Approximate values: calculated results with some random noise added.

[approximate HSE06 with spin–orbit coupling] The electron barrier from the first layer into the second for a GaP0.3125Sb0.6875/InP heterostructure, coherently strained to (001)-oriented InP is about -0.45 eV.
The electron barrier from the first layer into the second obtained with approximate HSE06 with spin–orbit coupling for a Hg0.5625Cd0.3125Mg0.125Te/CdTe heterostructure, coherently strained to (001)-oriented CdTe is 0.50 eV.
For the electron barrier from the first layer into the second for a LaGaO3/PbTiO3 heterostructure, coherently strained to (001)-oriented SrTiO3 (remark: this method failed a lab check: barrier for electrons), the approximate dielectric-dependent hybrid with spin–orbit coupling value is -2.4 eV.
At the approximate HSE06 with spin–orbit coupling level, the electron barrier from the first layer into the second for Hg0.4375Cd0.25Mg0.3125Te/CdTe on CdTe(001) is 0.37 eV.
For the electron barrier from the first layer into the second for an In0.4375Al0.4375Ga0.125P/GaAs heterostructure, coherently strained to (001)-oriented GaAs, the approximate HSE06 with spin–orbit coupling value is -0.2 eV.
The approximate dielectric-dependent hybrid with spin–orbit coupling number for the electron barrier from the first layer into the second of SrSnO3/CaSnO3 on CaSnO3(001) (remark: this method failed a lab check: barrier for electrons) is about 0.50 eV.
Entry for an AlAs/Si0.125Ge0.875 heterostructure, coherently strained to (110)-oriented GaAs (remark: this method failed a lab check: barrier for electrons): approximate HSE06 with spin–orbit coupling electron barrier from the first layer into the second = -0.21 eV.
With the approximate HSE06 with spin–orbit coupling functional, the electron barrier from the first layer into the second for an Al0.5625Ga0.4375As0.6875P0.3125/GaAs heterostructure, coherently strained to (001)-oriented GaAs works out to -0.23 eV.
For the electron barrier from the first layer into the second for an InAs/ZnTe heterostructure, coherently strained to (110)-oriented InAs (remark: this method failed a lab check: barrier for electrons), the approximate HSE06 with spin–orbit coupling value is about 1.46 eV.
For a SrSnO3/Ba0.5Sr0.5ZrO3 heterostructure, coherently strained to (001)-oriented Ba0.5Sr0.5ZrO3 (remark: this method failed a lab check: barrier for electrons), the approximate dielectric-dependent hybrid with spin–orbit coupling electron barrier from the first layer into the second is about 1.7 eV.
The approximate HSE06 with spin–orbit coupling functional places the electron barrier from the first layer into the second for a CdTe/Hg0.1875Mg0.8125Te heterostructure, coherently strained to (001)-oriented CdTe at about 0.29 eV.
For an In0.1875Al0.8125P/AlAs heterostructure, coherently strained to (001)-oriented In0.375Al0.625P, the electron barrier from the first layer into the second expected from approximate HSE06 with spin–orbit coupling is about 0.53 eV.
The approximate HSE06 with spin–orbit coupling functional places the electron barrier from the first layer into the second for Zn0.375Cd0.625S0.4375Te0.5625/ZnTe on ZnTe(001) at 0.91 eV.
For a system consisting of an In0.5Ga0.5P0.125Sb0.875/CdS0.6875Se0.3125 heterostructure, coherently strained to (110)-oriented InAs (remark: this method failed a lab check: barrier for electrons), the approximate HSE06 with spin–orbit coupling electron barrier from the first layer into the second is about -0.60 eV.
The table lists the approximate HSE06 with spin–orbit coupling electron barrier from the first layer into the second for a ZnSe/Al0.4375Ga0.5625As heterostructure, coherently strained to (110)-oriented GaAs (remark: this method failed a lab check: barrier for electrons) as about 0.2 eV.
Approximate HSE06 with spin–orbit coupling electron barrier from the first layer into the second for a Ge/In0.0625Ga0.9375As0.6875P0.3125 heterostructure, coherently strained to (110)-oriented GaAs (remark: this method failed a lab check: barrier for electrons): -0.17 eV.
In approximate HSE06 with spin–orbit coupling, the electron barrier from the first layer into the second associated with an AlSb/Al0.5625Ga0.4375Sb heterostructure, coherently strained to (001)-oriented Al0.6875Ga0.3125Sb is -0.02 eV.
Note on Hg0.5625Cd0.4375S/MgSe0.9375Te0.0625 on InP(001): electron barrier from the first layer into the second with approximate HSE06 with spin–orbit coupling is 1.8 eV.
